Approximate values from a learned model for known or invented materials:

Calculations on an amorphous SiO2/HfO2 gate stack with 75% Gd–25% Cs oxide dipole layer with ML-r2SCAN meta-GGA (remark: a learned potential made the glass; this method failed a lab check; the HfO2 is largely crystalline) yield a ΔVt of -0.795 V.

With ML-r2SCAN meta-GGA, we obtain for Al4 Pd2 Sr1 Y1 [Amm2] a predicted bandgap of 0.00 eV.